1. Mg8Na2Ga (C2/m): ML-DFT-r2SCAN lowest plasmon frequency 10.4 eV
2. monoclinic TmFeSb2 (C2/m): ML-DFT-r2SCAN (remark: 4f moments left out) magnetic moment 0.000 Bohr magnetons per atom
3. tetragonal TaCo6Ag (P-4m2): ML-DFT-r2SCAN ωp,min 3.06 eV
4. tetragonal MgZnGe2As4 (I-4): ML-r2SCAN+rVV10 and r2SCAN integrated molar absorption coefficient of the strongest IR band 513 km/mol
5. cubic K6Ba4Cu12Se13 (Im-3): ML-r2SCAN+rVV10 conduction-band density-of-states effective mass 0.258 m0
6. hexagonal MnFe3Co4Ge8 (P6_3/mmc): ML-DFT-r2SCAN interband imaginary permittivity ε″ at 3 eV 13.6
7. CdHf3O4 (I4/mmm): ML-DFT-r2SCAN cell volume per atom 13.2 Å^3/atom
8. monoclinic NaVF6 (C2/m): ML-r2SCAN shifted to the HSE06 gap ideal solar conversion efficiency of a 0.5 micron thick PV cell without phonon-assisted absorption 0.0 %
9. rhombohedral Sr6N2Te3 (R-3c), at 300 K: ML-r2SCAN+rVV10 cutoff frequency for 50% of the phonon heat transport 40.6 cm⁻¹
10. cubic HfRhGe (F-43m): ML-DFT-r2SCAN cohesive energy 6.03 eV/atom
11. monoclinic Zn4MnSi2S7 (P2), at 300 K: ML-DFT-r2SCAN coherence contribution to lattice thermal conductivity in percent 1.7
12. monoclinic Cu2VO5 (P2_1/c): ML-DFT-r2SCAN SOC-corrected formation energy -1.42 eV/atom
13. cubic Cs3NbSe4 (I-43m): ML-DFT-r2SCAN index of refraction (n) 1.97
14. orthorhombic Li2PdO3 (Fddd): ML-r2SCAN shifted to the HSE06 gap ideal solar conversion efficiency of a 0.5 micron thick PV cell without phonon-assisted absorption 2.0 %
15. KBi(SO4)Br2 (P212121): ML-DFT-r2SCAN ∂Eg/∂p -25 meV/GPa
16. tetragonal Hf3Zr6ScGe3Pb (P4/mmm): ML-DFT-r2SCAN interband imaginary permittivity ε″ at 1.25 eV 29.6